{"compound": "Cu1 Ho1 S1 Te1", "space_group": "P3m1", "method": "ML-r2SCAN+rVV10", "mean electron mass [electron masses]": 0.7}
{"compound": "silver tungstate", "space_group": "Fd-3m", "method": "ML-r2SCAN meta-GGA", "mean electron mass [electron masses]": 0.5}
{"compound": "bismuth telluride", "space_group": "P-3m1", "method": "ML-r2SCAN+rVV10", "mean electron mass [electron masses]": 0.18}
{"compound": "Br5 Ca6 Cl7", "space_group": "Amm2", "method": "ML-r2SCAN+rVV10", "mean electron mass [electron masses]": 0.9}
{"compound": "Br3 Cl8 H2 Li4 Re1", "space_group": "Cm", "method": "ML-r2SCAN+rVV10", "mean electron mass [electron masses]": 5}
{"compound": "C8H10N2OSe", "space_group": "P-1", "method": "ML-r2SCAN+rVV10", "mean electron mass [electron masses]": 4}
{"compound": "Tl8ZrW6O24", "space_group": "C2/m", "method": "ML-r2SCAN meta-GGA", "mean electron mass [electron masses]": 2.1}
{"compound": "Po1 Se2 Sr3", "space_group": "P-3m1", "method": "ML-r2SCAN+rVV10", "mean electron mass [electron masses]": 0.4}
{"compound": "ordered Mg0.25Hg0.75O", "space_group": "P-1", "method": "ML-r2SCAN+rVV10", "mean electron mass [electron masses]": 0.6}
{"compound": "Ba2BN2H", "space_group": "Pnma", "method": "ML-r2SCAN meta-GGA", "mean electron mass [electron masses]": 1.2}
{"compound": "rubidium tetrachlorogallate", "space_group": "Pnma", "method": "ML-r2SCAN+rVV10", "mean electron mass [electron masses]": 0.6}
{"compound": "cadmium chloride", "space_group": "P-3m1", "method": "ML-r2SCAN+rVV10", "mean electron mass [electron masses]": 0.4}
{"compound": "Ag2BeSiTe4", "space_group": "Pn-3", "method": "ML-HSE06 with spin-orbit coupling where it matters, over all directions", "mean electron mass [electron masses]": 0.4}
{"compound": "C10H6Cl4S2Cr2", "space_group": "P21", "method": "ML-r2SCAN+rVV10", "mean electron mass [electron masses]": 12}
{"compound": "Ca4 P2 Se1", "space_group": "Fd-3m", "method": "ML-r2SCAN meta-GGA", "mean electron mass [electron masses]": 0.5}
{"compound": "ordered Cs0.5Rb0.5TlCl2", "space_group": "P2/m", "method": "ML-r2SCAN+rVV10", "mean electron mass [electron masses]": 0.6}
{"compound": "Ag1 Cs1 F6 Pt1", "space_group": "Cm", "method": "ML-r2SCAN meta-GGA", "mean electron mass [electron masses]": 4}
{"compound": "Cl2 Cr1 Mg1 O8 P2 V1", "space_group": "P1", "method": "ML-r2SCAN+U", "mean electron mass [electron masses]": 8}
{"compound": "Cd1 K1 Na1 O2", "space_group": "C2/m", "method": "ML-r2SCAN meta-GGA", "mean electron mass [electron masses]": 0.4}
{"compound": "Dy2 Ge2 S1 Se4", "space_group": "Ama2", "method": "ML-r2SCAN meta-GGA", "mean electron mass [electron masses]": 0.3}
{"compound": "Cs4 Lu1 O14 Sc7", "space_group": "P21/c", "method": "ML-r2SCAN+rVV10", "mean electron mass [electron masses]": 0.9}
{"compound": "Mn2 Ni1 O24 P6 Ti3", "space_group": "R3", "method": "ML-r2SCAN+U", "mean electron mass [electron masses]": 37}
{"compound": "Mn1 O4 Pd1", "space_group": "Pmc21", "method": "ML-r2SCAN+U+rVV10", "mean electron mass [electron masses]": 1.2}
{"compound": "F6 In1 Tl3", "space_group": "C2/m", "method": "ML-r2SCAN meta-GGA", "mean electron mass [electron masses]": 0.7}
{"compound": "CdH19C23N11O5", "space_group": "P63", "method": "ML-r2SCAN+rVV10", "mean electron mass [electron masses]": 11}
{"compound": "B2 Ca1 O6 Te1", "space_group": "R-3", "method": "ML-r2SCAN meta-GGA", "mean electron mass [electron masses]": 1.3}
{"compound": "Be5 Sb2 Te4", "space_group": "I41md", "method": "ML-r2SCAN+rVV10", "mean electron mass [electron masses]": 0.4}
{"compound": "KLiBaH4", "space_group": "Pnma", "method": "ML-r2SCAN meta-GGA", "mean electron mass [electron masses]": 0.9}
{"compound": "Ir6 O36 Sc17 V1", "space_group": "P1", "method": "ML-HSE06 with spin-orbit coupling where it matters, over all directions", "mean electron mass [electron masses]": 18}
{"compound": "CsKUF6", "space_group": "P312", "method": "ML-r2SCAN+U", "mean electron mass [electron masses]": 25}
{"compound": "O4 Se1 Te1", "space_group": "Cc", "method": "ML-r2SCAN+U", "mean electron mass [electron masses]": 1.1}
{"compound": "C18H15Br2N3O2", "space_group": "P-1", "method": "ML-r2SCAN+rVV10", "mean electron mass [electron masses]": 7}